Machine-learning estimates, not calculations

At the ML-HSE06 hybrid DFT level, a C–O defect pair (CAl–OAl) in sapphire (aluminum oxide) shows a binding energy E_b for C_Al[0] + O_Al[-2] ⇌ (C_Al–O_Al)[-2] (isolated defects minus complex) of 3.79 eV.
According to estimated r2SCAN meta-GGA, diffusion of O-site P via O vacancies in rock salt magnesium oxide (1- charge state) has a migration barrier of 5.03 eV.
At the estimated HSE06 hybrid DFT level, a Sn–vacancy defect pair (SnGe–VO) in rutile germania (space group P4_2/mnm, No. 136) (remark: shallow levels aren't counted) shows a (+2/0) defect level above the top of the valence band of 2.17 eV.
At the estimated HSE06 hybrid DFT level, a F–K defect pair (F_O–K_i) in m-zirconium dioxide shows a binding energy E_b for F_O[+1] + K_i[+1] ⇌ (F_O–K_i)[+2] (isolated defects minus complex) of -0.11 eV.
At the surrogate r2SCAN meta-GGA level, interstitial Ga diffusion in rhombohedral LAO (3+ charge state) shows a migration barrier of 0.93 eV.
According to estimated HSE06 hybrid DFT, Al on Ga's site next to B on Ga's site in zinc-blende GaAs (space group F-43m) has a binding energy E_b for Al_Ga[0] + B_Ga[0] ⇌ (Al_Ga–B_Ga)[0] (isolated defects minus complex) of -0.02 eV.
According to estimated HSE06 hybrid DFT, Zn migration by the vacancy mechanism in Si (space group Fd-3m) (diamond-cubic, on Si's site, paired with a vacancy of Si, charge -2) has a migration barrier of 1.59 eV.
At the surrogate HSE06 hybrid DFT level, an As–vacancy defect pair (AsAl–VAl) in 2H-aluminum nitride shows a binding energy E_b for neutral defects (isolated defects minus complex) of 4.59 eV.
According to ML-predicted r2SCAN meta-GGA, diffusion of Si-site F via Si vacancies in 4H-silicon carbide (2- charge state) has a migration barrier of 5.32 eV.
According to estimated HSE06 hybrid DFT, a P–Na defect pair (P_O–Na_i) in α-quartz silica (remark: shallow levels aren't counted) has a (0/-2) defect level above the top of the valence band of 7.35 eV.
At the ML-HSE06 hybrid DFT level, Br migration by the interstitial mechanism in BeO (space group P63mc) (wurtzite, charge -1) shows a migration barrier of 0.93 eV.
According to ML-estimated HSE06 hybrid DFT, Sr on Hf's site next to interstitial Co in monoclinic HfO2 (space group P21/c) has a binding energy E_b for Sr_Hf[-2] + Co_i[+2] ⇌ (Sr_Hf–Co_i)[0] (isolated defects minus complex) of 1.3 eV.
According to surrogate HSE06 hybrid DFT, diffusion of Zn-site Nb via Zn vacancies in zinc blende ZnTe (1+ charge state) has a migration barrier of 1.61 eV.
According to ML-predicted HSE06 hybrid DFT, a Cl–C defect pair (Cl_S–C_i) in molybdenite (molybdenum disulphide) (space group P6_3/mmc, No. 194) has a binding energy E_b for Cl_S[0] + C_i[0] ⇌ (Cl_S–C_i)[0] (isolated defects minus complex) of 0.78 eV.
According to ML-estimated HSE06 hybrid DFT, interstitial Ag diffusion in diamond-cubic carbon (neutral charge state) has a migration barrier of 3.63 eV.
At the ML-estimated r2SCAN meta-GGA level, C migration by the interstitial mechanism in ZnSe (space group F-43m) (zinc-blende, charge +2) shows a migration barrier of 0.88 eV.
According to ML-estimated HSE06 hybrid DFT, F on Se's site next to Fe on W's site in 2H-WSe2 (space group P63/mmc) has a binding energy E_b for F_Se[+1] + Fe_W[-2] ⇌ (F_Se–Fe_W)[-1] (isolated defects minus complex) of 1.49 eV.
At the surrogate HSE06 hybrid DFT level, Ba on Ga's site next to interstitial Li in beta-Ga2O3 (space group C2/m) shows a binding energy E_b for Ba_Ga[-1] + Li_i[+1] ⇌ (Ba_Ga–Li_i)[0] (isolated defects minus complex) of 0.7 eV.
At the ML-predicted HSE06 hybrid DFT level, C on O's site next to interstitial Mn in bixbyite In2O3 (space group Ia-3) (remark: shallow levels aren't counted) shows a (+1/0) defect level above the top of the valence band of 2.44 eV.
According to ML-estimated HSE06 hybrid DFT, a F–Sr defect pair (FO–SrSi) in zircon-type hafnium silicate has a binding energy E_b for F_O[-1] + Sr_Si[-2] ⇌ (F_O–Sr_Si)[-3] (isolated defects minus complex) of 0.15 eV.
At the ML-predicted r2SCAN meta-GGA level, interstitial P diffusion in zinc blende cadmium telluride (5+ charge state) shows a migration barrier of 1.74 eV.
At the estimated HSE06 hybrid DFT level, a Cl–K defect pair (Cl_i–K_i) in sinoite (disilicon dinitride oxide) (remark: shallow levels aren't counted) shows a (+2/+1) defect level above the top of the valence band of 1.3 eV.
At the ML-predicted HSE06 hybrid DFT level, a Ga–Sb defect pair (GaP–SbIn) in zinc blende indium phosphide shows a binding energy E_b for Ga_P[0] + Sb_In[+2] ⇌ (Ga_P–Sb_In)[+2] (isolated defects minus complex) of 0.74 eV.
According to ML-HSE06 hybrid DFT, a Mg–vacancy defect pair (MgCe–VCe) in ceria (cerium dioxide) (space group Fm-3m, No. 225) (remark: shallow levels aren't counted) has a (-2/-3) defect level above the top of the valence band of 1.61 eV.